Estimates for ideal, clean interfaces

| Formula | Method | Remark | Reversible work per unit area to separate the interface into two free surfaces [J m-2] |
|---|---|---|---|
| Cu(001) on NiGe(011) (MnP structure) | surrogate r2SCAN+rVV10 | this method has passed no lab check, and failed one on pairs that react | 2.6 |